Approximate values from a learned model:

compound & symmetry & theory & tensile surface stress averaged over directions [N/m] \\
\hline
Al4MgV(001) surface & P4/mmm & ML-DFT (r2SCAN) & 1.45 \\
Fe5Ge3(100) surface & Im-3m & ML-DFT (r2SCAN) & 1.27 \\